A fitted model's guesses for materials that may not exist (not first-principles results)

Compound, Symmetry, Case, Functional, Remark, (0/-) charge transition level above the VBM [eV]
Mg3Se2S, Cc, N-on-S substitution, ML-r2SCAN+rVV10 with HSE06 band edges, further charges may be stable, 1.03
zinc-blende calcium monosulfide, -, N-on-S substitution, ML-HSE06, further charges may be stable, 1.90